Crystal; Symmetry; Functional; Sunlight absorbed by an opaque piece [%]
Ti8Fe2Ni6SnPb7; Cmmm, No. 65; ML-r2SCAN; 44.3